Estimated by a model fitted to DFT

crystal	case	functional	result
Al2O3	Se_i(+2), θ-phase	estimated r2SCAN	rate-limiting migration barrier 0.63 eV
alpha-quartz SiO2	carbon at an oxygen site next to interstitial oxygen	ML-HSE06	energy gain upon C_O(0) + O_i(-1) → C_O–O_i(-1) 3.53 eV